Calculated results with some random noise added

approximate HSE06 predicts that Si on Hf's site next to a vacancy of Hf in monoclinic HfO2 (space group P21/c) (remark: the host may rearrange around Si_Hf–v_Hf(0); Si_Hf–v_Hf can rearrange into a lower defect; the host may rearrange around v_Hf(0)) has a binding energy (positive if they attract) (between neutral defects) of 1.42 eV.